Estimated by a model fitted to DFT

4H-SiC, vacancy left by a missing C atom and F at an interstitial site on neighbouring sites by estimated HSE06 → binding energy associated with v_C(+1) + F_i(+1) → v_C–F_i(+2) 3.11 eV